Properties predicted by machine learning for possibly hypothetical materials

ML-r2SCAN run on Pt2Br3F5 (space group P-1) (remark: without LO-TO splitting) finished: top optical phonon = 543 cm⁻¹
ML-r2SCAN with HSE06 band edges run on GaP (gallium phosphide) (space group F-43m), Si_Ga, in the growth environment that most promotes this defect (remark: further charges may be stable) finished: formation energy with Fermi level in mid gap = 0.27 eV
ML-r2SCAN+U run on BaCo2V2O8 (barium cobalt vanadate) (space group R-3) finished: energy of formation = -2.31 eV per atom
ML-r2SCAN+U and HSE06 run on MoO(NbO4) (space group Cc) finished: electronic permittivity = 5.27
ML-r2SCAN run on CdGeP2 (space group I-42d), (116) surface finished: surface energy = 0.77 J/m²
ML-r2SCAN run on CuHgBe2AlTe5 (space group C222) finished: mean electron mass = 0.42 electron masses
ML-DD-RSH-CAM with spin-orbit coupling run on NaGaO2 (sodium gallate) (space group I4_1/amd) finished: estimated band gap = 6.07 eV
ML-r2SCAN run on ordered Ca0.5Sr1.5Ge (space group Pmc2_1) finished: electronic permittivity = 12.9
ML-r2SCAN run on MnMoO4 (manganese molybdate) (space group I4_1/a) finished: mean lattice thermal conductivity with one isotope of each element at 300 K by the Boltzmann equation in r2SCAN = 2.29 W/(m K)
ML-HSE06 run on Ac6La9Al5Cd5S35 (space group P2_1) finished: estimated band gap = 2.90 eV
ML-r2SCAN run on In2Ag8BiO6 (space group C2/m) finished: energy of formation = -0.66 eV per atom
an ML model of the study of adsorption in HSE06+D4 (starting from r2SCAN's structures) run on Ti3Ta3Ge5 (space group C2/m), (100) surface finished: adsorption energy of O by HSE06+D4 = -2.27 eV